Machine-learning estimates, not calculations

According to ML-predicted r2SCAN+rVV10, Pm-3m TbMg(110) on P21/m ZrTe3(10-1) has a work of interfacial separation of 1.93 J/m2.

At the ML-predicted r2SCAN+rVV10 level, Fm-3m Fe3Al(111) on P42/mmc PtS(100) (remark: this method failed a lab check: work of separation) shows a work of interfacial separation of 3.07 J/m2.

According to ML-predicted r2SCAN+rVV10, I4$_{1}$/amd Mo$_{2}$N (001) on top of Cmc2$_{1}$ SrBi$_{2}$Ta$_{2}$O$_{9}$ (100) (remark: this method failed a lab check: work of separation) has a work of interfacial separation of 2.09 J/m2.

At the ML-predicted r2SCAN+rVV10 level, the Ca (111)/MoC (10$\bar{1}$0) interface (remark: this method has passed no lab check, and failed one on pairs that react) shows a work of separation (WoS) of 3.03 J/m2.

At the ML-predicted r2SCAN+rVV10 level, P2$_{1}$2$_{1}$2$_{1}$ KAs (001) on top of P6$_{3}$/mmc MoTe$_{2}$ (0001) shows a work of interfacial separation of 0.36 J/m2.

According to ML-predicted r2SCAN+rVV10, the Li (110)/Li$_{2}$O (110) interface (remark: this method failed a lab check: a work of adhesion's change between two substrates) has a work of separation (WoS) of 0.89 J/m2.

According to ML-predicted r2SCAN+rVV10, Fm$\bar{3}$m HgPo (100) on top of I4/mcm TlInTe$_{2}$ (110) (remark: this method failed a lab check: work of separation) has a work of interfacial separation of 0.6 J/m2.

At the ML-predicted r2SCAN+rVV10 level, Pmc2$_{1}$ ScAlN$_{2}$ (110) [wurtzite (10-10)] on top of Pa$\bar{3}$ MgTe$_{2}$ (110) shows a work of interfacial separation of 1.26 J/m2.

At the ML-predicted r2SCAN+rVV10 level, P42/nmc HfO2(100) on P-3m1 SrZn2As2(0001) shows a work of interfacial separation of 1.27 J/m2.

According to ML-predicted r2SCAN+rVV10, Fm$\bar{3}$m Pt (100) on top of Pm$\bar{3}$m ScPt$_{3}$ (110) has a work of interfacial separation of 4.38 J/m2.

According to ML-predicted r2SCAN+rVV10, P21/c MoO2(10-1) on P63/mmc Cr2AlC(0001) has a work of interfacial separation of 3.58 J/m2.

At the ML-predicted r2SCAN+rVV10 level, Pm$\bar{3}$n V$_{3}$Si (100) on top of I4$_{1}$/amd Mo$_{2}$N (001) shows a work of interfacial separation of 3.92 J/m2.

At the ML-predicted r2SCAN+rVV10 level, Im-3m Ra(100) on Fm-3m NaCl(100) (remark: this method failed a lab check: work of separation) shows a work of interfacial separation of 0.19 J/m2.

According to ML-predicted r2SCAN+rVV10, Pm$\bar{3}$m RuAl (111) on top of Fm$\bar{3}$m Al (111) has a work of interfacial separation of 5.22 J/m2.

According to ML-predicted r2SCAN+rVV10, Fm-3m SrSe(100) on P4/mmm K2PtCl4(001) has a work of interfacial separation of 0.18 J/m2.

At the ML-predicted r2SCAN+rVV10 level, Cmcm Hf$_{3}$AlN (001) on top of Fm$\bar{3}$m TaN (100) shows a work of interfacial separation of 3.01 J/m2.

According to ML-predicted r2SCAN+rVV10, Pm$\bar{3}$m MgAu (110) on top of Fm$\bar{3}$m Rh (111) has a work of interfacial separation of 3.13 J/m2.

At the ML-predicted r2SCAN+rVV10 level, Pm$\bar{3}$m TmMg (100) on top of Pm$\bar{3}$m YbHg (110) shows a work of interfacial separation of 2.18 J/m2.

At the ML-predicted r2SCAN+rVV10 level, Fm-3m Cu(110) on R3c BiAlO3(11-20) (remark: this method failed a lab check: work of separation) shows a work of interfacial separation of 1.42 J/m2.

According to ML-predicted r2SCAN+rVV10, F$\bar{4}$3m Li$_{2}$AgSb (110) on top of P$\bar{4}$m2 CdZnTe$_{2}$ (100) [zincblende (110)] has a work of interfacial separation of 0.96 J/m2.

At the ML-predicted r2SCAN+rVV10 level, I4/mcm Fe$_{2}$B (211) on top of P4mm PbTiO$_{3}$ (100) (remark: this method failed a lab check: work of separation) shows a work of interfacial separation of 1.68 J/m2.

At the ML-predicted r2SCAN+rVV10 level, Pm-3n V3Sb(110) on Cmcm YGe(010) shows a work of interfacial separation of 3.35 J/m2.

According to ML-predicted r2SCAN+rVV10, Fddd TiSi2(010) on Pmmn TaNi3(001) has a work of interfacial separation of 3.95 J/m2.

At the ML-predicted r2SCAN+rVV10 level, I4/mmm NbPd$_{3}$ (001) on top of Fd$\bar{3}$m Pd$_{13}$Te$_{3}$ (100) shows a work of interfacial separation of 4.29 J/m2.